Machine-learning estimates for real and hypothetical materials (not first-principles results).

formula	method	remark	effective work function of the metal on the dielectric [eV]
Bi3Hf on amorphous HfO2	ML-r²SCAN	a learned potential made the glass; this method failed a lab check	3.8
Nb3Pt on amorphous ZrO2 with 2 O/nm² between them	ML-r²SCAN	a learned potential made the glass; this method failed a lab check	3.9
crystalline Mo3Pt on amorphous ZrO2 with 4.5 O/nm² between them	ML-r²SCAN	a learned potential made the glass; this method failed a lab check	4.5
PdW on amorphous ZrO2 with 7 O/nm² between them	ML-r²SCAN	a learned potential made the glass; this method failed a lab check	5.1
a-HfO2/crystalline W3Lu interface	ML-r²SCAN	a learned potential made the glass; this method failed a lab check	3.7
a-ZrO2/largely disordered PbTa interface, with 4.5 O/nm² at the interface	ML-r²SCAN	a learned potential made the glass; this method failed a lab check	4.0
a-Al2O3/crystalline TaZrN2 interface	ML-r²SCAN	a learned potential made the glass; this method failed a lab check	4.5
a-HfO2/Zn3W interface	ML-r²SCAN	a learned potential made the glass; this method failed a lab check	3.8